Machine-learning estimates, not calculations

crystal & space group & case & theory & remark & result \\
\hline
4H-SiC & - & $\mathrm{B_{Si}}$–$\mathrm{Pt_{Si}}$ pair & ML-predicted DFT-HSE06 & - & E$_{bind}$ for Fermi energy at mid-gap (positive if bound) 0.11 eV \\
ZnO & - & $\mathrm{As_{O}}$–$\mathrm{H_{i}}$ pair & estimated DFT-HSE06 & - & E$_{bind}$ for $\mathrm{As_{O}}^{+}$ + $\mathrm{H_{i}}^{+}$ → ($\mathrm{As_{O}}$-$\mathrm{H_{i}}$)$^{2+}$ (positive if bound) -0.2 eV \\
polar orthorhombic HfO$_2$ & Pca2$_1$, no. 29 & $\mathrm{Si_{O}}$–$\mathrm{Sr_{Hf}}$ pair & ML-DFT-HSE06 & - & E$_{bind}$ for neutral defects (positive if bound) 5.07 eV \\
α-Al$_2$O$_3$ & R$\bar{3}$c, no. 167 & $\mathrm{In_{Al}}$–$\mathrm{Mg_{Al}}$ pair & ML-estimated DFT-HSE06 & shallow levels aren't counted & (-/3-) level relative to the valence band maximum 8.1 eV \\